Values estimated by a neural network for materials that may not exist (not first-principles results):

Q: What does ML-r2SCAN give for Ca in Rh at 750 K?
A: The intergranular segregation free energy is -1.2 eV.

Q: What does ML-r2SCAN give for tellurium in nickel at 550 K?
A: The intergranular segregation free energy is -0.9 eV.

Q: What does ML-r2SCAN give for sodium in rhodium at 400 K?
A: The intergranular segregation free energy is -0.8 eV.

Q: What does ML-r2SCAN give for cadmium in titanium at 650 K?
A: The intergranular segregation free energy is -0.3 eV.

Q: What does ML-r2SCAN give for Ta in Ni at 850 K?
A: The intergranular segregation free energy is -0.5 eV.

Q: What does ML-r2SCAN give for thallium in ruthenium at 400 K?
A: The intergranular segregation free energy is -1.0 eV.

Q: What does ML-r2SCAN give for titanium in nickel at 400 K?
A: The intergranular segregation free energy is -0.4 eV.

Task: estimate the ML-r2SCAN result for calcium in molybdenum at 900 K.
Answer: intergranular segregation free energy -1.4 eV

Q: What does ML-r2SCAN give for lithium in molybdenum at 800 K?
A: The intergranular segregation free energy is -0.6 eV.

Task: estimate the ML-r2SCAN result for C in Al at 500 K.
Answer: intergranular segregation free energy -0.5 eV

Task: estimate the ML-r2SCAN result for arsenic in gold at 600 K.
Answer: intergranular segregation free energy -0.4 eV

Task: estimate the ML-r2SCAN result for boron in gold at 800 K.
Answer: intergranular segregation free energy -0.2 eV